Values estimated by a neural network for materials that may not exist (not calculations):

We ran ML-HSE06 on a learned potential's paths on interstitial oxygen diffusion in SnTiO4 (I-4m2, No. 119) (path: the easiest) and found that its migration barrier is 1.18 eV.
We ran ML-r2SCAN on a learned potential's paths on C migration by the vacancy mechanism in Hf4C3 (C2/c) (path: the easiest) and found that its migration barrier is 4.13 eV.
We ran ML-r2SCAN on a learned potential's paths on vacancy-mediated fluorine self-diffusion in RhNiF6 (R-3, No. 148) (ion charge: -1, path: the easiest) and found that its migration barrier is 0.79 eV.
We ran ML-r2SCAN on a learned potential's paths on vacancy-mediated arsenic self-diffusion in boron arsenide (F-43m, No. 216) (ion charge: -3, path: the easiest) and found that its migration barrier is 3.06 eV.
We ran ML-r2SCAN on a learned potential's paths on vacancy-mediated magnesium self-diffusion in magnesium germanide (Fm-3m, No. 225) (ion charge: 2, path: the easiest) and found that its migration barrier is 0.51 eV.
We ran ML-r2SCAN on a learned potential's paths on vacancy-mediated gallium self-diffusion in Ga6MoTi (P4/mmm, No. 123) (path: the easiest) and found that its migration barrier is 0.66 eV.
We ran ML-HSE06 on a learned potential's paths on vacancy-mediated lead self-diffusion in PbAg4Li2Br8 (C2/m, No. 12) (ion charge: 1, path: the easiest) and found that its migration barrier is 1.12 eV.
When vacancy-mediated tellurium self-diffusion in scandium(III) telluride (R-3m, No. 166) (ion charge: -2, path: the easiest) is calculated with ML-r2SCAN+rVV10 on a learned potential's paths, the migration barrier is 1.45 eV.
When vacancy-mediated nickel self-diffusion in nickel fluoride (R-3m, No. 166) (ion charge: 2, path: the easiest) is calculated with ML-r2SCAN+U+rVV10 on a learned potential's paths, the migration barrier is 1.29 eV.
We ran ML-r2SCAN on a learned potential's paths on interstitial silver diffusion in GaMg2AgS4 (I-42m, No. 121) (ion charge: 1, path: the easiest) and found that its migration barrier is 0.20 eV.
We ran ML-r2SCAN+rVV10 on a learned potential's paths on interstitial yttrium diffusion in MnY2LaS6 (P1, No. 1) (ion charge: 2, path: the easiest) and found that its migration barrier is 1.33 eV.
We ran ML-r2SCAN+rVV10 on a learned potential's paths on vacancy-mediated sulfur self-diffusion in arsenic trisulfide (P2_1, No. 4) (ion charge: -2, path: the easiest) and found that its migration barrier is 0.81 eV.
We ran ML-r2SCAN on a learned potential's paths on vacancy-mediated nitrogen self-diffusion in TaHfN (P4/nmm, No. 129) (path: the easiest) and found that its migration barrier is 2.55 eV.
When Ni migration by the interstitial mechanism in Ni2Be2Ga (I4/mmm) (path: the easiest) is calculated with ML-r2SCAN on a learned potential's paths, the migration barrier is 0.39 eV.
When interstitial iodine diffusion in tin(II) iodide (Pnma, No. 62) (ion charge: -1, path: the easiest) is calculated with ML-r2SCAN+rVV10 on a learned potential's paths, the migration barrier is 0.16 eV.
We ran ML-r2SCAN on a learned potential's paths on vacancy-mediated gallium self-diffusion in GaNi2Ge (P2_1/m, No. 11) (path: the easiest) and found that its migration barrier is 0.91 eV.
We ran ML-r2SCAN on a learned potential's paths on O migration by the interstitial mechanism in BaTaO3 (Pm-3m) (path: the easiest) and found that its migration barrier is 0.70 eV.
When interstitial calcium diffusion in CaSnC2O6 (P-1, No. 2) (ion charge: 2, path: the easiest) is calculated with ML-HSE06 on a learned potential's paths, the migration barrier is 0.64 eV.
When interstitial gallium diffusion in GaAuSm (P-62m, No. 189) (path: the easiest) is calculated with ML-r2SCAN on a learned potential's paths, the migration barrier is 0.38 eV.
We ran ML-r2SCAN on a learned potential's paths on vacancy-mediated calcium self-diffusion in calcium pyrovanadate (P-1, No. 2) (ion charge: 2, path: the easiest) and found that its migration barrier is 1.31 eV.
We ran ML-r2SCAN+U on a learned potential's paths on Ca migration by the vacancy mechanism in CaTa6VO16 (P4/n) (charge: 2, path: the easiest) and found that its migration barrier is 3.51 eV.
When vacancy-mediated phosphorus self-diffusion in magnesium phosphide (Ia-3, No. 206) (ion charge: 2, path: the easiest) is calculated with ML-r2SCAN on a learned potential's paths, the migration barrier is 1.68 eV.
We ran ML-r2SCAN on a learned potential's paths on vacancy-mediated oxygen self-diffusion in Zn3Ta12C10O6 (R-3m, No. 166) (path: the easiest) and found that its migration barrier is 2.40 eV.
When vacancy-mediated gold self-diffusion in Au3Ti3C (Fd-3m, No. 227) (path: the easiest) is calculated with ML-r2SCAN on a learned potential's paths, the migration barrier is 0.50 eV.